Within ML-r2SCAN+rVV10, triclinic Cs7V2AgS9 (space group P1, triclinic) is found to have a conduction-band effective mass of 8 mₑ. A tungsten substitutional on arsenic (W(As)) in monoclinic Li3Zn2AsO6 (space group C2/m, monoclinic) was studied in ML-r2SCAN with HSE06 band edges (remark: further charges may be stable), where its transition level ε(0/−) measured from the VBM equals 4.3 eV. amorphous Si86Ti10Zn4 oxide was studied in ML-r2SCAN+rVV10 (remark: a learned potential made the glass), where its elastic modulus (E) equals 63 GPa. Within ML-HSE06, monoclinic GaP3O9 (space group C2/c, monoclinic) is found to have an ion-clamped dielectric constant of 2.5. A (111) slab of monoclinic ThCu4Ge8Os2Au2 (space group Cm, monoclinic) was studied in ML-r²SCAN, where its surface energy per unit area equals 1.2 J/m^2. triclinic Co2AsSeO7 (space group P-1, triclinic) was studied in ML-HSE06, where its estimated energy band gap equals 4.0 eV. the amorphous HfxSi1−xO2 (x = 0.8)/GaN interface was studied in ML-r2SCAN with hybrid band edges (remark: a learned potential made the glass; this method failed a lab check), where its conduction band offset (CBO, the insulator minus the semiconductor) equals 2.3 eV. Within ML-r²SCAN, tetragonal Ba4ZnCuN3 (space group P4/m, tetragonal) is found to have an estimated energy band gap of 0.0 eV. Within ML-r2SCAN+rVV10 with HSE06 band edges, a magnesium substitutional on scandium (Mg(Sc)) in rhombohedral ScInSe2 (space group R3m, rhombohedral) (remark: further charges may be stable) is found to have a transition level ε(0/−) measured from the VBM of 0.0 eV. A (100) slab of cubic MoSi (space group P213, cubic) was studied in ML-RPBE, where its Cl adsorption energy (RPBE) equals -1.4 eV. Within ML-r2SCAN, quasi-harmonic to first order, monoclinic BeAl2O4 (space group P2/m, monoclinic) is found to have a r2SCAN-calculated average linear thermal expansivity at T = 300 K of 6 10⁻⁶/K. the junction between InxAl1−xN (x = 0.0625) and InxGa1−xN (x = 0.25) on a (0001) ZnO substrate was studied in ML-HSE06+SOC (remark: this method failed a lab check), where its CBO (second layer − the first layer) equals -1.6 eV. Na3Li2AgP2 (space group I-4) (at 300 K) was studied in ML-r²SCAN, where its κ_lat without phonon-isotope scattering equals 1.4 W/(m K). A neutral lead vacancy defect (Vac(Pb)) in hexagonal Pb2S3 (space group P-6, hexagonal) (μ_Pb at the Pb-rich limit) was studied in ML-r²SCAN, where its formation energy equals 2.0 eV. Y2Au on top of InP(110) was studied in ML-r2SCAN with HSE06 band edges (remark: this method failed a lab check), where its barrier height Φ_Bn equals 0.1 eV. Within ML-r²SCAN, tetragonal ReAlGe (space group P4/nmm, tetragonal) is found to have a conduction-band effective mass of 0.5 mₑ. Within ML-r2SCAN+rVV10, a bilayer of Pt3Ge2Te2 (remark: this method failed a lab check) is found to have a work of separation of 0.54 J/m^2. Within ML-r2SCAN+rVV10 with HSE06 band edges, cubic InSb(110)/tetragonal Sr2TiO4(001) is found to have a VBO (film − the substrate) of 2.5 eV. hexagonal La(OH)3 (space group P63/m, hexagonal) was studied in ML-HSE06, where its ion-clamped dielectric constant equals 3.0. SiC0.344N0.295 glass (ρ = 2.502 g/cm³) was studied in ML-r2SCAN+rVV10 (remark: a learned potential made the glass), where its per-atom formation energy equals -0.1 eV atom⁻¹. Within ML-r²SCAN, Pd and Nd on each other's sites in Nd2PdPb (space group I4/mcm) (charge: 0) is found to have an energy cost of swapping two nearby atoms of 2.4 eV. single-layer ZrS2 on a HfN(100) electrode was studied in ML-r2SCAN+rVV10, where its unrelaxed work of separation W_sep equals 2.2 J/m^2. Ir3In on amorphous ZrO2 was studied in ML-r²SCAN (remark: a learned potential made the glass), where its unrelaxed work of separation equals 1.2 J/m^2. Within ML-r²SCAN, orthorhombic CaHfS3 (space group Pnma, orthorhombic) is found to have an ion-clamped dielectric constant of 7.4.